Within ML-r2SCAN+rVV10, 1L MoSe2/Sc (0001) is found to have a unrelaxed work of separation of 2.19 J/m². Within ML-r2SCAN+rVV10, a film of Cu (111) on C54-type TiSi2 (010) (remark: this method failed a lab check) is found to have a work of separation of 3.07 J/m². Within ML-r2SCAN+rVV10, Ti2Nb3In6BiO13 (Cc) is found to have an estimated band gap of 0.00 eV. Within ML-r2SCAN+rVV10 with HSE06 band edges, a film of Cd (0001) on ZrO2-terminated BaZrO3 (001) is found to have an electron barrier of 1.56 eV. Within ML-r2SCAN, Mg3Au on amorphous Al2O3 with 7 O/nm² between them (remark: a learned potential made the glass; this method failed a lab check) is found to have an effective work function of 3.64 eV. Within ML-r2SCAN+rVV10, Na2Mg7Sn2As8 (No. 115) is found to have an estimated band gap of 0.51 eV. Within ML-r2SCAN+rVV10, bilayer GeS2 (remark: this method failed a lab check) is found to have a work of separation of 0.243 J/m². Within ML-r2SCAN, a-Si–La–B–O–N (28.4 at.% Si, 7.2 at.% La, 4.4 at.% B, 31.2 at.% O and 28.8 at.% N) (remark: a learned potential made the glass) is found to have a static dielectric constant of 9.8.